Output of a DFT surrogate for real and hypothetical materials (not simulated directly)

Calculations on the barium iridium carbide Ba3IrC4 [#42] with ML-r2SCAN yield a bulk elastic modulus of 57 GPa. Calculations on a (010)-oriented surface of beryllium barium oxide BeBaO3 [#63] (from the bulk band edges) with ML-HSE06 yield a VBM depth below vacuum of 5.40 eV. With ML-r2SCAN+rVV10, we obtain for Ra2HgBi2 intermetallic [#72] an estimated band gap Eg of 0.00 eV. With ML-r2SCAN and r2SCAN+rVV10, we obtain for ZnHBrO4 [#9] a high-frequency relative permittivity of 2.90. With ML-vdW-DF-cx, we obtain for Rh7Co2 [P-31m] an estimated band gap Eg of 0.00 eV. Calculations on single-layer InSe/ZrSiS with ML-r2SCAN+rVV10 yield an unrelaxed work of separation W_sep of 0.30 J/m². With ML-DD-RSH-CAM, we obtain for Na_i in sodium technetium oxide NaTcO4 [#88] (remark: further charges may be stable) a transition level ε(+/0) measured from the VBM of 4.72 eV. With ML-r2SCAN, we obtain for Y3RuGa [Fmmm] a bulk elastic modulus of 68 GPa. With ML-r2SCAN+rVV10, we obtain for Ba(H2PO2)2(010) [#68] a surface energy σ of 0.21 J/m². Calculations on a-B55Si13H17N15 (mass density 2.865 g cm⁻³) with ML-r2SCAN+rVV10 (remark: a learned potential made the glass) yield a Young's modulus of 360 GPa. Calculations on (CF4)(POF3) [#1] with ML-r2SCAN+rVV10 yield a formation enthalpy of -2.31 eV/atom. Calculations on Nb2Al2MoPt8Rh2(1110) [#119] with ML-r2SCAN+rVV10 yield a surface energy σ of 2.51 J/m².